Machine-learning estimates for materials that may not exist:

When Ca2MgAg (space group P4/mmm) is calculated with ML-DFT-r2SCAN, the minimum unscreened ħω_p over polarizations is 5.5 eV.